Estimates, from a fitted model

Columns: ML-estimated work function Φ [electronvolts]; ML-estimated formation energy [eV/atom]; ML-estimated highest zone-centre phonon frequency [cm⁻¹]; ML-estimated nanoindentation hardness [GPa]; ML-estimated shear modulus μ [GPa]
NiSbS2, 5.1, -0.40, 361, 2.70, 30
Zr0.92Hf0.08C0.96, 4.0, -1.07, 548, 25.3, 170
Te0.46Se0.54, 5.0, -0.03, 197, 0.90, 14
RbTe2Br5, 4.9, -0.81, 200, 0.63, 6.7
CsAs2Ru2, 1.9, -0.47, 320, 3.98, 27
V2ZnP2O9, 5.4, -2.50, 1170, 9.2, 59
Zr0.67Hf0.33C, 4.1, -1.08, 569, 24.6, 170
Pr2SeTe2, 4.4, -1.86, 172, 2.20, 27
V10Ge7, 4.6, -0.40, 351, 6.8, 90
La0.76Sr0.24B6, 2.5, -0.50, 1180, 27.3, 130
KHoTe2, 4.4, -1.58, 152, 1.24, 19
Nd2MgO4, 4.1, -3.53, 613, 8.3, 80
B2Pt, 5.2, -0.08, 856, 16.0, 100
orthorhombic SnS0.8Te0.2 (#62), 4.5, -0.46, 256, 0.72, 19
Sr2C, 2.2, -0.01, 359, 1.93, 15
Ge3Sb4Te9, 5.0, -0.16, 181, 0.75, 19
trigonal LaTeBr (#156), 4.4, -2.00, 168, 1.62, 18
Pr6NiSb2, 3.0, -0.73, 153, 2.98, 24
MnPO3, 4.9, -2.40, 1107, 5.0, 42
BaFe2Ge2, 3.1, -0.35, 277, 4.23, 36
CH6NSiCl3, 5.0, -0.66, 2956, 0.90, 4.7
NaSr3Sm6Ta3O20, 3.9, -3.47, 776, 8.1, 69
KGaGe, 2.4, -0.28, 271, 3.04, 24
Mg0.99Sc0.01, 3.6, -0.01, 273, 0.51, 18
Mn0.95Li0.05Se, 4.6, -0.84, 230, 1.41, 16
Cu3PCl3, 5.2, -0.62, 414, 1.67, 14
Ti6C5, 3.9, -0.96, 727, 19.5, 170
BaCI3Li5N2, 3.9, -1.06, 1270, 1.71, 12
Bi1.98Sb0.02Se3, 5.5, -0.28, 177, 1.20, 19
RbSnCl3, 4.6, -1.59, 196, 0.439, 8
La0.1Ca0.9B6, 2.8, -0.44, 1289, 27.1, 90
Zn0.64Hg0.36Se, 5.2, -0.61, 233, 1.07, 22